La2O3(0001) [P-3m1] on SrZrO3(110) [Pm-3m]
functional: ML-r2SCAN+rVV10 with HSE06 band edges
valence-band edge of La2O3 above that of SrZrO3: 0.2 eV

Ge2ON2(110) [Cmc21] on CsF(100) [Fm-3m]
functional: ML-r2SCAN+rVV10 with HSE06 band edges
valence-band edge of Ge2ON2 above that of CsF: 1.7 eV